Surrogate-model predictions

zinc blende silicon carbide, Co_i–Be_Si
functional: ML-estimated hybrid DFT (HSE06)
binding energy (energy released on pairing) for (Be_Si-Co_i)′ from Be_Si′′ + Co_i^{•}: 1.97 eV